ML estimates (not simulated directly)

With ML-r2SCAN, we obtain for Ag3TeCl in R3 a bulk over shear modulus of 4.64.
Calculations on Ge4 La3 Mn4 in #71 with ML-r2SCAN (remark: probably metallic, and in good metals electrons carry most of the heat) yield a minimum lattice thermal conductivity of 0.747 W/(m K).